Surrogate-model predictions

K2AgCl4 (P21/m) by ML-r2SCAN+rVV10 -> rms Fermi velocity 4.15 ×10⁵ m/s